Properties predicted by machine learning for materials that may not exist

When HoTaB4 (P21) is calculated with ML-DFT-r2SCAN, the constant-volume specific heat capacity at 298 K is 0.254 J/(g K).

We ran ML-DFT-r2SCAN on monoclinic Zr4InOs (P2/m, monoclinic) and found that its constant-volume specific heat capacity at 298 K is 0.215 J/(g K).

When monoclinic Cu3Mn(PO4)4 (Pm, monoclinic) is calculated with ML-r2SCAN+U, the constant-volume specific heat capacity at 298 K is 0.635 J/(g K).

We ran ML-DFT-r2SCAN on rhombohedral SiPdGe (R3m, rhombohedral) and found that its constant-volume specific heat capacity at 298 K is 0.331 J/(g K).

When rhombohedral Sr4Ir3NbO12 (R-3m, rhombohedral) is calculated with ML-DFT-r2SCAN, the constant-volume specific heat capacity at 298 K is 0.326 J/(g K).

When monoclinic Na2RbSbSe4 (P2/m, monoclinic) is calculated with ML-r2SCAN+rVV10, the constant-volume specific heat capacity at 298 K is 0.337 J/(g K).

We ran ML-r2SCAN+rVV10 on Al2Se2O (Imm2) and found that its constant-volume specific heat capacity at 298 K is 0.451 J/(g K).

When monoclinic RbNpF5 (C2/c, monoclinic) is calculated with ML-DFT-r2SCAN, the constant-volume specific heat capacity at 298 K is 0.382 J/(g K).

We ran ML-DFT-r2SCAN on Ba2Na2TeSeF2 (P4mm) and found that its constant-volume specific heat capacity at 298 K is 0.336 J/(g K).

We ran ML-DFT-r2SCAN on Y3ONSe2 (Cc) and found that its constant-volume specific heat capacity at 298 K is 0.338 J/(g K).

When NiSn(BO3)2 (R-3) is calculated with ML-r2SCAN+U, the constant-volume specific heat capacity at 298 K is 0.518 J/(g K).

We ran ML-r2SCAN+rVV10 on triclinic ordered Ba0.5Sr0.5SnSeS (P-1, triclinic) and found that its constant-volume specific heat capacity at 298 K is 0.280 J/(g K).

When KLi3Pt(C2O4)3 (C2/c) is calculated with ML-r2SCAN+U, the constant-volume specific heat capacity at 298 K is 0.666 J/(g K).

We ran ML-r2SCAN+U on tetragonal BaCdO2 (P-4m2, tetragonal) and found that its constant-volume specific heat capacity at 298 K is 0.316 J/(g K).

When rhombohedral Ta3Sb(VO4)6 (R3, rhombohedral) is calculated with ML-DFT-r2SCAN, the constant-volume specific heat capacity at 298 K is 0.467 J/(g K).

When orthorhombic C4H7IN2Na2O4S (Imma, orthorhombic) is calculated with ML-r2SCAN+rVV10, the constant-volume specific heat capacity at 298 K is 0.762 J/(g K).

When orthorhombic Cs3AsO4 (Pnma, orthorhombic) is calculated with ML-DFT-r2SCAN, the constant-volume specific heat capacity at 298 K is 0.311 J/(g K).

When tetragonal LuVBi2 (I4/mmm, tetragonal) is calculated with ML-r2SCAN+rVV10, the constant-volume specific heat capacity at 298 K is 0.152 J/(g K).

When Co21Ge2B6 (Fm-3m) is calculated with ML-DFT-r2SCAN, the constant-volume specific heat capacity at 298 K is 0.424 J/(g K).

We ran ML-r2SCAN+U+rVV10 on hexagonal KNiBr3 (P6_3/mmc, hexagonal) and found that its constant-volume specific heat capacity at 298 K is 0.357 J/(g K).

When orthorhombic Fe2AgGe2Ru (Immm, orthorhombic) is calculated with ML-DFT-r2SCAN, the constant-volume specific heat capacity at 298 K is 0.301 J/(g K).

We ran ML-DFT-r2SCAN on Zn6Si3Ge2S8 (I41/a) and found that its constant-volume specific heat capacity at 298 K is 0.479 J/(g K).

When orthorhombic La3ScO3N2 (Pnma, orthorhombic) is calculated with ML-DFT-r2SCAN, the constant-volume specific heat capacity at 298 K is 0.355 J/(g K).

We ran ML-DFT-r2SCAN on rhombohedral RbGd(SeO4)2 (R-3, rhombohedral) and found that its constant-volume specific heat capacity at 298 K is 0.427 J/(g K).

When triclinic ordered Sn1.5Si1.5Mo (P-1, triclinic) is calculated with ML-DFT-r2SCAN, the constant-volume specific heat capacity at 298 K is 0.287 J/(g K).

We ran ML-r2SCAN+rVV10 on MgZnTe2 (P-4m2) and found that its constant-volume specific heat capacity at 298 K is 0.275 J/(g K).

When Sc3Ga5O12 (Ia-3d) is calculated with ML-DFT-r2SCAN, the constant-volume specific heat capacity at 298 K is 0.557 J/(g K).

We ran ML-DFT-r2SCAN on rhombohedral Ba3LaScO6 (R-3c, rhombohedral) and found that its constant-volume specific heat capacity at 298 K is 0.345 J/(g K).

When rhombohedral SiW4Se10 (R3m, rhombohedral) is calculated with ML-r2SCAN+rVV10, the constant-volume specific heat capacity at 298 K is 0.221 J/(g K).

When GaZr4H3 (P63/mmc) is calculated with ML-DFT-r2SCAN, the constant-volume specific heat capacity at 298 K is 0.326 J/(g K).

When hexagonal WNiSi2 (P6_3/mmc, hexagonal) is calculated with ML-DFT-r2SCAN, the constant-volume specific heat capacity at 298 K is 0.291 J/(g K).

We ran ML-DFT-r2SCAN on orthorhombic NaCaAs (Pnma, orthorhombic) and found that its constant-volume specific heat capacity at 298 K is 0.514 J/(g K).